Estimates, from a fitted model

For each compound: ML-estimated ε_∞; ML-estimated formation energy [eV/at.]
Dy3ClO4, 3.59 -3.7
P2WO8, 3.28 -2.3
ICl5, 4.07 -0.32
Sr3Ga2As4, 9.3 -1.0
ScPr3Cs9Cl21, 2.67 -2.5
Mg2Fe12Ba2S22, 8.7 -0.8
CrPF6, 2.11 -2.7
Os4CrP12 (Im-3), 16.0 -0.50